ML-DFT-r2SCAN predicts that NiYP [P4/nmm] has a lowest bulk plasmon energy of 17.3 eV.

ML-DFT-r2SCAN predicts that Cr3GeC2 [P6_3/mmc] has a lowest bulk plasmon energy of 15.4 eV.

ML-DFT-r2SCAN predicts that Sr3Ni4Ir2 [C2/m] has a lowest bulk plasmon energy of 9.1 eV.

ML-DFT-r2SCAN gives PtNi8AlTi3 [P-42m] a lowest bulk plasmon energy of 14.1 eV.